Surrogate-model predictions

Cmcm ScGe(111) on top of Pnma ZrGe(110) by surrogate r2SCAN+rVV10 → ideal work of separation (W$_{sep}$) 1.98 J m⁻²